Machine-learning estimates, not calculations

rutile O$_2$Sn, diffusion of interstitial Br, q=+1 / estimated DFT-r2SCAN / migration barrier 0.48 eV
fluorite-type CaF$_2$, diffusion of interstitial Zr, q=+4 / ML-estimated DFT-r2SCAN / migration barrier 2.98 eV
rhombohedral FOY, diffusion of interstitial B, q=+1 / ML-predicted DFT-r2SCAN / migration barrier 0.93 eV
MoS2 (space group P63/mmc), vanadium migration by the interstitial mechanism, bulk 2H, charge +1 / estimated DFT-r2SCAN / migration barrier 1.21 eV
ordered zinc-blende As$_2$GaIn, diffusion of interstitial Li, q=+1 / surrogate DFT-r2SCAN / migration barrier 0.47 eV
SiC (space group F-43m), N migration by the vacancy mechanism, 3C, on C's site, paired with a vacancy of C, charge 0 / ML-estimated DFT-r2SCAN / migration barrier 3.91 eV
ordered zinc-blende GeSi, diffusion of interstitial Cd, q=+2 / ML-DFT-r2SCAN / migration barrier 0.48 eV
orthorhombic NiSi, Ti–vacancy pair moving on the Si sublattice / estimated DFT-r2SCAN / migration barrier 1.68 eV